Estimates for ideal, clean interfaces

crystal; method; work of interfacial separation [J/m^2]
orthorhombic YGe (001) covered by cubic YB6 (110); estimated r2SCAN+rVV10; 2.6
cubic YAg (100) covered by orthorhombic Mo2C (101); estimated r2SCAN+rVV10; 3.97